ML estimates for real and hypothetical materials (not first-principles results).

P63mc zinc sulfide (10-10) [4H polytype] grown on Fd-3m silicon (100) / ML-r2SCAN+rVV10 with HSE06 band edges / conduction band offset (ZnS relative to Si): 0.8 eV